Output of a DFT surrogate for materials that may not exist (not calculations)

Formula	Space group	System	Method	Formation enthalpy [eV]
orthorhombic CuMg2O3	Immm	neutral Va(O) center, O-rich limit	ML-DFT-r2SCAN	3.54
monoclinic HgAg2GeSe2S2	Pc	neutral Va(Ag) center, Ag-rich limit	ML-DFT-r2SCAN	0.67
La12GeO20	I23	neutral La vacancy, La-rich	ML-DFT-r2SCAN	12.02
monoclinic magnesium diazide	P21/c	neutral Va(Mg) center, Mg-rich limit	ML-r2SCAN+rVV10	6.62
trigonal GaCuO	P-3	neutral Va(O) center, O-rich limit	ML-r2SCAN+U	3.91
CaMgAu2	R-3m	neutral Ca vacancy, Ca-rich	ML-DFT-r2SCAN	2.66
orthorhombic AuCa3N	Pnma	neutral Va(N) center, N-rich limit	ML-DFT-r2SCAN	2.21
monoclinic Bi4MgCa7I4	Pc	neutral Va(I) center, I-rich limit	ML-r2SCAN+rVV10	3.66
La3Ni6Pt5	Immm	neutral Ni vacancy, Ni-rich	ML-DFT-r2SCAN	0.41
orthorhombic AgHf2C	Cmcm	neutral Va(C) center, C-rich limit	ML-DFT-r2SCAN	2.98
monoclinic LaAlCo	P21/m	neutral Va(Co) center, Co-rich limit	ML-DFT-r2SCAN	0.60
orthorhombic CdBiS2Cl	Pnma	neutral Va(S) center, S-rich limit	ML-DFT-r2SCAN	2.35
orthorhombic Sn9Ni3Br8O8	Cmcm	neutral Va(O) center, O-rich limit	ML-r2SCAN+rVV10	3.71
Ba5Ca6	Cmmm	neutral Ba vacancy, Ba-rich	ML-DFT-r2SCAN	0.93
Sr3Ta2O8	Cmce	neutral O vacancy, O-rich	ML-DFT-r2SCAN	6.07
monoclinic ZrSc5N6	C2/m	neutral Va(N) center, N-rich limit	ML-DFT-r2SCAN	4.40